Estimates for ideal, clean interfaces

ML-estimated r2SCAN+rVV10 run on P4/nmm BaHfN₂(001)/Fd3̄m ZnRh₂O₄(100) junction finished: work of interfacial separation = 2.58 J m⁻²